Calculated results with some random noise added

[approximate HSE06] wurtzite AlN, one Ga atom in place of a host Al atom directly beside Zr substituting for Al: association energy for Ga_Al(0) + Zr_Al(0) → Ga_Al–Zr_Al(0) = 0.28 eV
[approximate HSE06] monoclinic HfO2, tungsten replacing a hafnium atom beside magnesium at a hafnium site: neutral complex dissociation energy = 5 eV
[approximate HSE06] bulk 2H-MoS2, interstitial H beside Se at a S site: charge-neutral pair binding energy = 0.03 eV
[approximate HSE06] wurtzite ZnO (P63mc), S_O-Li_i pair: binding energy at E_F = the conduction band's bottom = 0.04 eV
[approximate HSE06] HfZrO4 (Pc), nearest-neighbour pair of Ta occupying one Hf site and the La_Hf substitutional defect, an ordered alloy (remark: some electrons of La_Hf–Ta_Hf(-3) may be the host's own; some electrons of La_Hf–Ta_Hf(-4) may be the host's own): location of ε(-3/-4) above the valence band edge = 4.83 eV
[approximate HSE06] alpha-quartz SiO2 (P3221), 1NN complex of substitutional F on the O site with P occupying one Si site (remark: F_O–P_Si(+2) may not be converged): binding energy (positive if they attract) (F_O(+1) + P_Si(+1) → F_O–P_Si(+2)) = -1.05 eV
[approximate HSE06] β-Ga2O3, Si_Ga-Si_Ga pair: pair binding energy for a Fermi level at mid-gap = -0.31 eV
[approximate HSE06] α-Al2O3, Hf on Al's site next to Hf on Al's site: binding energy of the complex formed via Hf_Al(+1) + Hf_Al(+1) → Hf_Al–Hf_Al(+2) = -0.42 eV
[approximate HSE06] 4H-SiC, Ga_Si substitution next to a Ge_Si substitution: binding energy (positive if they attract) (between neutral defects) = 0.35 eV
[approximate HSE06] zircon-type HfSiO4, P occupying one Si site next to Al occupying one Si site: binding energy associated with Al_Si(-1) + P_Si(+1) → Al_Si–P_Si(0) = 0.82 eV
[approximate HSE06] zinc-blende GaAs, B on Ga's site next to a vacancy of Ga (remark: B_Ga–v_Ga can rearrange into a lower defect; v_Ga can rearrange into a lower defect): binding energy (positive if they attract) (B_Ga(0) + v_Ga(-3) → B_Ga–v_Ga(-3)) = 0.19 eV
[approximate HSE06] wurtzite GaN, vacant Ga site and a single Fe atom replacing Ga on neighbouring sites: defect-pair binding energy for Fe_Ga(0) + v_Ga(-3) → Fe_Ga–v_Ga(-3) = -0.35 eV
[approximate r2SCAN] zinc-blende ZnS, N on the S site paired with a S vacancy in the +1 charge state: long-range migration barrier (in all three dimensions) = 2.54 eV
[approximate HSE06] hexagonal La2O3 (P-3m1), one F atom in place of a host O atom and N substituting for O side by side (remark: the host may rearrange around F_O–N_O(+6); F_O–N_O(+6) may not be converged; the host may rearrange around N_O(+5); N_O(+5) may not be converged): complex binding energy, F_O(+1) + N_O(+5) → F_O–N_O(+6) = -0.34 eV
[approximate HSE06] zinc-blende GaP, complex of Zn substituting for Ga and a vacant P site: ε(0/-1) − E_V = 1.41 eV
[approximate HSE06] zinc-blende AlAs, H_i defect with the O-on-As substitution as its nearest neighbour: binding energy, neutral complex from neutral partners = 2.55 eV
[approximate HSE06] zinc-blende SiGe (F-43m), C_Si-O_i pair, an ordered alloy (remark: C_Si–O_i(0) can rearrange into a lower defect; C_Si(0) can rearrange into a lower defect): binding energy at E_F = the conduction band's bottom = 0.51 eV
[approximate HSE06] zircon, ZrSiO4, N substituting for O next to N occupying one O site: +1/0 level below the conduction band minimum = 3.59 eV
[approximate HSE06] cubic Sc2O3 (Ia-3), O vacancy and Zr at a site normally held by Sc side by side: charge-neutral pair binding energy = 0.33 eV
[approximate r2SCAN] C (Fd-3m), Ga migration by the vacancy mechanism, diamond-cubic, on C's site, paired with a vacancy of C, charge -2, unpaired electrons: 1 (remark: r2SCAN's barrier changed by -0.39 eV from the smaller supercell to the larger, so it may not be converged in the cell's size): migration enthalpy (in all three dimensions) = 8.07 eV
[approximate HSE06] zinc-blende CdTe (F-43m), In replacing a Cd atom next to a vacancy on the Cd site: neutral complex dissociation energy = 1.68 eV
[approximate HSE06] h-BN (P63/mmc), N substituting for B as a nearest neighbour of substitutional N on the B site (remark: the host may rearrange around N_B–N_B(-1)): (0/-1) level measured from the valence band maximum = 4.64 eV
[approximate HSE06] β-Si3N4, substitutional O on the N site adjacent to substitutional P on the Si site (remark: the host may rearrange around O_N(-1)): binding energy (positive if they attract) (O_N(-1) + P_Si(-1) → O_N–P_Si(-2)) = 2.16 eV
[approximate HSE06] rhombohedral LaAlO3, Mg_Al-H_i pair: complex binding energy for total charge 0 = 0.85 eV